Estimates, from a fitted model

Right, the ML-estimated formation enthalpy of LaMn is 0.10 eV/atom.